Estimates, from a fitted model

For each compound: ML-estimated index of refraction; ML-estimated band gap [eV]; ML-estimated volume per atom [Å³ per atom]; ML-estimated bulk modulus K [GPa]
Ti0.5Ge0.5O2 | 2.31 3.5 10.06 215
Na2Co2Cr3O12 | 2.07 1.5 12.93 46.4
YTlO3 | 2.18 2.6 14.56 149
Ge0.66Si0.34 | 3.85 1.0 21.7 82
Rb2SeI6 | 2.91 1.3 41.1 13.6
BaZn0.99Mg0.01C2N4 | 1.86 4.1 15.34 53
Zn0.44Be0.56Se | 2.42 3.8 19.43 76
Li0.06Tl1.74Se | 3.62 0.61 29.5 21.9
Fe1.05Mn0.01Si0.048Ge0.912H6O6 | 1.70 3.2 8.20 72
Li2TeH4O6 (space group No. 61) | 1.61 4.6 9.39 40.9
Cs3SmBr6 | 1.67 5.0 43.3 12.6
BaMgCuF6 | 1.46 4.1 13.27 57
Ba2CuAs2S8 | 2.34 1.8 25.4 31.5
AgPtI4Br | 2.94 1.0 33.8 17.2
Mg0.029Hf0.0281Zr0.0009B0.942N (space group No. 186) | 2.05 4.8 8.88 173
Li12B2P3N3O12 | 1.61 6.3 9.47 66